Estimates, from a fitted model

ML-estimated static dielectric constant
barium lithium fluoride (Ba2Li5F9) 9.6
RbMnGe3F9 9.1
BiGeSbO6 [P42nm] 25.6
La2MnFeS6 24.7